Machine-learning estimates, not calculations

Zr3Te(110) (I-4) deposited on RbLuO2(0001) (R-3m) | ML-estimated r2SCAN+rVV10 (remark: this method failed a lab check: work of separation) | W_sep 0.39 J/m²
CoCr2O4(110) (Fd-3m) deposited on CdS(110) (F-43m) | ML-estimated r2SCAN+rVV10 | W_sep 1.17 J/m²